monoclinic Ag₂MgSSe₃Si [No. 14] was studied in ML-DFT-HSE06, where its predicted least direct gap with spin-orbit coupling equals 2.1 eV.
Within ML-DFT-HSE06, K2CsF3 [Immm] is found to have a predicted least direct gap with spin-orbit coupling of 7.7 eV.
Within ML-DFT-HSE06, RaPbHgO2I2 [Cm] is found to have a predicted least direct gap with spin-orbit coupling of 3.1 eV.
Within ML-r²SCAN+rVV10, tetragonal Cu₃Nb₂Se₆Ta [No. 111] is found to have a predicted least direct gap with spin-orbit coupling of 1.1 eV.
tetragonal As₃K₁₁Sb₂Sn [No. 85] was studied in ML-r²SCAN+rVV10, where its predicted least direct gap with spin-orbit coupling equals 0.8 eV.
Within ML-DFT-HSE06, rhombohedral F₃K₃O₃Te [No. 146] is found to have a predicted least direct gap with spin-orbit coupling of 4.8 eV.
triclinic Cl₂Ge₁₃H₁₂N₄OPb [No. 2] was studied in ML-r²SCAN+rVV10, where its predicted least direct gap with spin-orbit coupling equals 2.0 eV.
Within ML-DFT-HSE06, tetragonal O₆Pb₂Rb₃Ta [No. 126] is found to have a predicted least direct gap with spin-orbit coupling of 2.9 eV.